# A fitted model's guesses for known or invented materials

When H_i in K2PaTe3 in #12 is calculated with an ML model of the study of a defect (r²SCAN, against HSE06's band edges) (remark: further charges may be stable), the defect formation energy for a midgap Fermi level, minimized over the allowed atomic chemical potentials is 1.44 eV.
When InGaSnS4 in P-1 is calculated with ML-r²SCAN+rVV10, the heat of formation is -0.66 eV per atom.